Surrogate-model predictions for known or invented materials (not simulated directly).

ML-r2SCAN with HSE06 band edges run on GaAlP2 in Pmc21, P on Al's site, in the growth that favours it most (remark: further charges may be stable) finished: energy of defect formation with the Fermi level at the gap centre = 1.80 eV
ML-DFT (r2SCAN) run on a-HfO₂ covered by crystalline Mo₃AuN₄ (remark: a learned potential made the glass) finished: unrelaxed work of separation = 1.96 J m-2